# Output of a DFT surrogate for real and hypothetical materials (not first-principles results)

Calculations on Ca3VN [Pmmm] with ML-r2SCAN yield an atomization energy per atom of 3.7 eV/atom.